# Output of a DFT surrogate for possibly hypothetical materials

With ML-r2SCAN+rVV10 shifted to the HSE06 gap, we obtain for C10H20N4O4Se (space group P-1) a 589 nm birefringence of 0.27.
Calculations on Rb$_{2}$PuIn$_{2}$SeBr$_{9}$ (space group No. 14) with ML-r2SCAN+rVV10 shifted to the HSE06 gap yield a 589 nm birefringence of 0.053.